Estimated by a model fitted to DFT

tungstenite (tungsten disulfide) in P6$_3$/mmc, hexagonal, complex of the S vacancy and Na in an interstitial position by ML-HSE06 hybrid DFT -> binding energy E$_b$ for (V$_\text{S}$–Na$_\text{i}$) (q = -1) formed from V$_\text{S}$ (q = -1) + Na$_\text{i}$ (q = +1) + e⁻ (energy released on pairing) 0.9 eV